Values estimated by a neural network for real and hypothetical materials (not calculations).

rubidium yttrium copper selenide (RbY2Cu3Se5) (Cmcm, orthorhombic) | ML-r2SCAN | me* 0.6 m_0
cadmium beryllium selenide (CdBe4Se5) (P21212, orthorhombic) | ML-r²SCAN+rVV10, without spin-orbit coupling, over all directions | me* 0.4 m_0
ScLa3O6 (C2) | ML-r2SCAN | me* 0.8 m_0
KLi2(OH)3 (P21/m, monoclinic) | ML-r²SCAN+rVV10 | me* 0.5 m_0
Ca2SnO4 (dicalcium stannate) (P21/c, monoclinic) | ML-r²SCAN+U | me* 0.4 m_0
Y7LuS8O4 (I212121, orthorhombic) | ML-r2SCAN | me* 0.8 m_0
magnesium cobalt copper oxide (Mg2CoCu10O18) (Cmm2, orthorhombic) | ML-r²SCAN+U | me* 1.5 m_0
C3H9AsN6O4 (P-1, triclinic) | ML-r²SCAN+rVV10 | me* 4 m_0
calcium copper telluride (Ca2Cu2Te3) (C2/m, monoclinic) | ML-r2SCAN | me* 0.4 m_0
RbNaMg4Br6F6 (P-1) | ML-r²SCAN+rVV10 | me* 1.3 m_0
Ta3Nb3P2H16O4 (P21/c, monoclinic) | ML-r²SCAN+rVV10 | me* 1.7 m_0
Cs2WO2Cl4 (Pmc21, orthorhombic) | ML-r2SCAN | me* 6 m_0
V5In3SnMo3S18O5 (P-1) | ML-r²SCAN+U | me* 8 m_0
cadmium aluminum fluoride (CdAl2F8) (C2/c, monoclinic) | ML-r²SCAN+rVV10 | me* 0.6 m_0
Na14MgCu2S10 (P21/c) | ML-r2SCAN | me* 4 m_0
Pd2SnS12 (P-1) | ML-r²SCAN+rVV10 | me* 1.1 m_0
Sr2VWO6 (I4/m) | ML-r²SCAN+U | me* 1.1 m_0
BaSrCaCrF8 (Cmmm, orthorhombic) | ML-r²SCAN+U | me* 9 m_0
Rb2AgBrCl3 (Amm2, orthorhombic) | ML-r²SCAN+rVV10 | me* 4 m_0
strontium iridium fluoride (SrIrF5) (C2/c, monoclinic) | ML-r2SCAN | me* 2.2 m_0
Li2CuO2 (dilithium cuprate) (C2/m, monoclinic) | ML-r²SCAN+U | me* 5 m_0
La3Tl3Ge5Te7Se4 (R3m) | ML-r²SCAN+rVV10 | me* 0.3 m_0
Rb2ZnFeMo2F12 (Imma, orthorhombic) | ML-r2SCAN | me* 1.2 m_0
chromium niobium molybdenum oxide (CrNbMoO6) (C2/c, monoclinic) | ML-r²SCAN+U | me* 1.9 m_0